Neural-network predictions for possibly hypothetical materials (not simulated directly)

La<sub>2</sub>GaV<sub>5</sub> in R-3, no. 148
functional: ML-DFT-r2SCAN
shear modulus: 24.5 GPa

AsPdIrO6 in P42nm
functional: ML-DFT-r2SCAN
ΔE<sub>f</sub>: -0.88 eV atom⁻¹